Rough figures, taken from calculations and perturbed at random

{"formula": "2H-AlN", "case": "one Zr atom in place of a host Al atom and an empty N lattice site on neighbouring sites", "xc": "approximate HSE06", "+1/0 charge-state transition energy above the VBM [eV]": 3.33}
{"formula": "alpha-Al2O3", "case": "first-neighbour pair formed by a single Ge atom replacing Al and N occupying one O site", "xc": "approximate HSE06", "remark": "Ge_Al–N_O(+4) may not be converged", "transition level above valence band (+4/+2) [eV]": 0.62}
{"formula": "HfO2", "sg": "Pca21", "case": "Ti on Hf's site next to Y on Hf's site", "xc": "approximate HSE06", "-2/-3 charge-state transition energy above the VBM [eV]": 5.48}
{"formula": "4H-SiC", "case": "Sc_Si-Sc_Si pair", "xc": "approximate HSE06", "0/-1 ionization level above the VBM [eV]": 0.17}
{"formula": "HfZrO4", "sg": "Pc", "case": "La on Zr's site next to Y on Hf's site, an ordered alloy", "xc": "approximate HSE06", "remark": "the host may rearrange around La_Zr–Y_Hf(+2); the host may rearrange around La_Zr–Y_Hf(+1)", "thermodynamic charge transition level (+2/+1) from the valence band [eV]": 0.82}
{"formula": "β-Ga2O3", "case": "Cl on O's site next to Fe on Ga's site", "xc": "approximate HSE06", "ε(+1/0) referenced to the valence band edge [eV]": 3}
{"formula": "silicon", "case": "In on Si's site next to In on Si's site", "xc": "approximate HSE06", "0/-1 charge-state transition energy above the VBM [eV]": 0.41}